Output of a DFT surrogate (not first-principles results):

Compound, Space group, System, Functional, Remark, Result
KIrSe2, "P-3m1, No. 164", "iridium on the potassium site (IrK), under the most favorable growth conditions for the defect", ML-r²SCAN+rVV10 with HSE06 band edges, further charges may be stable, formation energy with the Fermi level at midgap 2.10 eV
Rb2Se, "Pnma, No. 62", "rubidium self-interstitial (Rb_i), under the most favorable growth conditions for the defect", ML-r²SCAN with HSE06 band edges, further charges may be stable, formation energy with the Fermi level at midgap 0.13 eV
ZnInGaO4, "Cmcm, No. 63", "zinc-site platinum (PtZn), under the most favorable growth conditions for the defect", ML-r²SCAN with HSE06 band edges, further charges may be stable, formation energy with the Fermi level at midgap 1.09 eV
Zr3Sc2InN7, "P-4m2, No. 115", "nitrogen on the scandium site (NSc), under the most favorable growth conditions for the defect", ML-r²SCAN with HSE06 band edges, further charges may be stable, formation energy with the Fermi level at midgap 5.96 eV
Y2RuO5, "C2/m, No. 12", "yttrium vacancy (VY), under the most favorable growth conditions for the defect", ML-r²SCAN with HSE06 band edges, further charges may be stable, formation energy with the Fermi level at midgap 2.56 eV
Cd4ZnTe5, "R3m, No. 160", zinc-site neodymium (NdZn), "an ML model of the study of a defect (r²SCAN+rVV10, against HSE06's band edges, with one trapped carrier's self-interaction removed)", further charges may be stable, "E_form (mid-gap Fermi level, growth conditions favoring the defect) 1.03 eV"
RhP2, "P2_1/c, No. 14", "phosphorus-site selenium (SeP), under the most favorable growth conditions for the defect", ML-r²SCAN with HSE06 band edges, further charges may be stable, formation energy with the Fermi level at midgap 0.42 eV
Hf(CN2)2, "P2_1/c, No. 14", hafnium-site aluminum (AlHf), "an ML model of the study of a defect (r²SCAN, against HSE06's band edges)", further charges may be stable, "E_form (mid-gap Fermi level, growth conditions favoring the defect) 1.93 eV"
Bi2AsS2, C2/m, "P on S's site, in the growth that favours it most", ML-r²SCAN+rVV10 with HSE06 band edges, further charges may be stable, formation energy with the Fermi level at midgap 0.54 eV
Sr3EuN2I2, P3m1, "Eu vacancy, in the growth that favours it most", ML-r²SCAN with HSE06 band edges, further charges may be stable, formation energy with the Fermi level at midgap 1.65 eV
InPO4, "Cmcm, No. 63", "indium-site zirconium (ZrIn), under the most favorable growth conditions for the defect", ML-r²SCAN with HSE06 band edges, further charges may be stable, formation energy with the Fermi level at midgap -0.26 eV
InSb, "P6_3mc, No. 186", "indium vacancy (VIn), under the most favorable growth conditions for the defect", ML-r²SCAN+rVV10 with HSE06 band edges, further charges may be stable, formation energy with the Fermi level at midgap 2.01 eV
CdSnP2, I-42d, "Bi on Sn's site, in the growth that favours it most", ML-r²SCAN with HSE06 band edges, further charges may be stable, formation energy with the Fermi level at midgap 1.35 eV
Rb11SbTe4, "I4/m, No. 87", rubidium-site barium (BaRb), "an ML model of the study of a defect (r²SCAN, against HSE06's band edges)", further charges may be stable, "E_form (mid-gap Fermi level, growth conditions favoring the defect) -0.06 eV"
MgMoN2, P63/mmc, "Nb on Mo's site, in the growth that favours it most", ML-r²SCAN with HSE06 band edges, further charges may be stable, formation energy with the Fermi level at midgap -0.36 eV
MgB7, "Cmmm, No. 65", "hydrogen interstitial defect (H_i), under the most favorable growth conditions for the defect", ML-r²SCAN with HSE06 band edges, further charges may be stable, formation energy with the Fermi level at midgap 1.07 eV
CsYTe2, "P6_3/mmc, No. 194", "cesium-site barium (BaCs), under the most favorable growth conditions for the defect", ML-r²SCAN with HSE06 band edges, further charges may be stable, formation energy with the Fermi level at midgap -0.20 eV
CaGeO3, Pnma, interstitial Zn, "an ML model of the study of a defect (r²SCAN, against HSE06's band edges)", further charges may be stable, "E_form (mid-gap Fermi level, growth conditions favoring the defect) 3.24 eV"
KNb3O8, "Cmcm, No. 63", "niobium-site hafnium (HfNb), under the most favorable growth conditions for the defect", ML-r²SCAN with HSE06 band edges, further charges may be stable, formation energy with the Fermi level at midgap 0.36 eV
C31H32BrN3O3, "P1, No. 1", "oxygen-site fluorine (FO), under the most favorable growth conditions for the defect", ML-r²SCAN with HSE06 band edges, further charges may be stable, formation energy with the Fermi level at midgap 1.63 eV
Mg2ZnSnSe4, "I-42m, No. 121", "zinc-site lithium (LiZn), under the most favorable growth conditions for the defect", ML-r²SCAN with HSE06 band edges, further charges may be stable, formation energy with the Fermi level at midgap -0.23 eV
LaCO, "C2/m, No. 12", "oxygen-site nitrogen (NO), under the most favorable growth conditions for the defect", ML-r²SCAN with HSE06 band edges, further charges may be stable, formation energy with the Fermi level at midgap 1.27 eV
FrPTeS2, "Immm, No. 71", phosphorus-site carbon (CP), "an ML model of the study of a defect (r²SCAN+rVV10, against HSE06's band edges, with one trapped carrier's self-interaction removed)", further charges may be stable, "E_form (mid-gap Fermi level, growth conditions favoring the defect) 2.12 eV"
Ca3CdO4, Pm-3m, "interstitial O, in the growth that favours it most", ML-r²SCAN with HSE06 band edges, further charges may be stable, formation energy with the Fermi level at midgap 2.18 eV